Machine-learning estimates, not calculations

{"formula": "monoclinic HfO₂", "sg": "P2₁/c, #14", "case": "migration of the vanadium interstitial, q = +3", "xc": "ML-estimated r2SCAN meta-GGA", "migration barrier [eV]": 2.5}
{"formula": "4H-SiC", "sg": "P6₃mc", "case": "pair made of a substitutional vanadium impurity at the C site and a substitutional P impurity at the Si site", "xc": "ML-estimated DFT-HSE06", "remark": "shallow levels aren't counted", "(+1/0) donor level above the valence band [eV]": 2.02}